orthorhombic SnIn2CdSb4 [P222_1] / ML-r²SCAN+rVV10 / permittivity at 633 nm (ε1): 13
rhombohedral Sc8As3Ba4S [R-3m] / ML-DFT-r2SCAN / permittivity at 633 nm (ε1): 1
YSc2Ni4C4 [Immm] / ML-DFT-r2SCAN / permittivity at 633 nm (ε1): 2
hexagonal Fe3GdB2 [P6/mmm] / ML-DFT-r2SCAN / permittivity at 633 nm (ε1): 0